Neural-network predictions for materials that may not exist

Task: estimate the ML-r2SCAN result for zirconium in molybdenum at 650 K.
Answer: segregation free energy at grain boundaries (ΔF_seg) -0.61 eV

Task: estimate the ML-PBEsol+U result for Al2VCd2SnO9 in I4/mmm.
Answer: static dielectric constant 22.5

Q: What does ML-r²SCAN+rVV10 give for the (001) surface plane of Rb2Fe4O7 (rubidium iron oxide) in C2/m, No. 12?
A: The ionization potential (IP) is 3.52 eV.

Task: estimate the ML-r²SCAN with HSE06's shift result for amorphous Sr0.79Al0.12Mg0.09O1.06 (remark: a learned potential made the glass; this method failed a lab check).
Answer: estimated band gap energy by the Tauc method 4.00 eV

Task: estimate the ML-r2SCAN result for Ge3SbP3 in Pnma (temperature: 300).
Answer: κL (avg., isotopically pure, 300 K, r2SCAN-BTE) 12.7 W m-1 K-1

Task: estimate the ML-r²SCAN, quasi-harmonic to first order result for ordered NiBTe0.5Se0.5C in P4/nmm, No. 129.
Answer: r2SCAN-calculated average linear thermal expansivity at T = 300 K 7.9 ×10⁻⁶ K⁻¹

Q: What does ML-r2SCAN give for the (001) surface plane of Ba2MnO4 (barium manganese oxide) in I4/mmm, No. 139?
A: The ionization potential (IP) is 3.00 eV.

Q: What does ML-r²SCAN+rVV10 give for amorphous In58La19Zn14Ge9 oxide (remark: a learned potential made the glass)?
A: The E_form is -2.13 eV per atom.

Task: estimate the ML-DD-RSH-CAM result for the point defect Sb_{Ge} in ordered Sn0.5Ge0.5O2 in I41md, No. 109 (remark: further charges may be stable).
Answer: E(+/0) - E_VBM 4.31 eV

Q: What does ML-r2SCAN give for Th6PdC4 (thorium palladium carbide) in Cmcm, No. 63?
A: The bulk elastic modulus is 108 GPa.

Task: estimate the ML-r²SCAN+rVV10 with HSE06 band edges result for Ba5Nb4O15(0001) with a Ho(0001) overlayer (remark: this method failed a lab check; 4f levels left out).
Answer: electron injection barrier 0.51 eV

Q: What does ML-r2SCAN give for the (013) surface plane of Al3Si8SbRu4 in Amm2, No. 38?
A: The vacuum work function is 4.59 eV.

Q: What does ML-HSEsol give for KNbB2O6 in P31m, No. 157?
A: The static dielectric constant is 9.1.

Task: estimate the ML-r2SCAN result for NbPt2/AlN(000-1).
Answer: interface energy per unit area 2.37 J/m^2

Q: What does ML-HSEsol give for NaCaBrCl4 in Pnma?
A: The static dielectric constant is 8.1.

Task: estimate the ML-r²SCAN+rVV10 result for boron oxide in Cmcm, No. 63.
Answer: effective mass of electrons 0.78 m_e